Estimates, from a fitted model

# ML-estimated bulk modulus [GPa]; ML-estimated thermal conductivity [W/m·K]; ML-estimated atomic volume Ω [Å³]; ML-estimated ΔH_f [eV atom⁻¹]; ML-estimated microhardness [HV]
NaAl0.3Sc0.7Si2O6 is 110, 3.65, 11.7, -3.2, 961
Cr10Tb3K5S22 is 63, 1.71, 20, -1.3, 371
B6Sb is 150, 47.7, 10.1, -0.11, 2461
YCaI5 is 13, 0.71, 42, -1.7, 85
trigonal GaGeS3 (P-31m, #162) is 40, 2.58, 21, -0.66, 311
OsNiMn2 is 180, 32.5, 12.7, -0.09, 389
PbNi2Er2 is 90, 22.3, 20, -0.54, 415
SbOs2 is 220, 13.3, 17.0, 0.16, 764
AlI3O9 is 37, 1.58, 14.2, -0.9, 401
Te3SiAs is 32, 0.95, 29, -0.11, 143
CeMnCu4 is 100, 15.8, 15.6, -0.13, 454
WK2F6 is 30, 2.01, 15.6, -2.9, 227
Dy6Yb4S2O13 is 140, 3.80, 14.7, -3.7, 835
FeKPO4F is 59, 3.35, 13.4, -2.4, 481
cubic Ba0.995Eu0.005H0.17F1.83 (Fm-3m, #225) is 54, 3.05, 19.6, -3.9, 193
YAs12Ru4 is 130, 3.47, 17.9, -0.47, 818
FeOSb is 120, 5.1, 14.5, -0.9, 726
LaReAsO is 110, 4.42, 18.5, -1.8, 602
Mo2PbS7.84O0.16 is 23, 1.20, 24, -0.45, 163
EuCo1.92Ni0.08As2 is 51, 10.0, 17.2, -0.70, 428
Mn2.43Fe0.4559Cr0.0141Ca0.12Al1.98Si3O12 is 180, 4.28, 9.8, -2.9, 1411
Ir2O9P2 is 100, 10.7, 11.8, -1.6, 1096
GeFO is 26, 2.99, 14.8, -2.1, 363
ReCoCa2O6 is 170, 2.92, 11.4, -2.4, 1009
MgNi2As2 is 100, 24.1, 15.1, -0.43, 342
Eu2OBr2 is 37, 1.30, 27, -2.7, 204
In3Si9P36Zr is 50, 3.41, 20, -0.25, 621
MoTa2Gd4Ba4S18 is 53, 0.64, 24, -1.9, 262
Cs2W2O7 is 40, 1.29, 17.4, -2.3, 328
MnO4 is 15, 3.77, 14.4, -0.9, 185
AlYS is 80, 17.2, 21, -1.5, 455
CdGeBi6O12 is 74, 1.00, 15.5, -1.4, 424